Compound  Functional  Remark  Schottky barrier height for electrons [eV]
NbN (100)/monolayer MoSSe (S side down) junction  ML-r2SCAN+rVV10 with HSE06 band edges  this method failed a lab check  0.31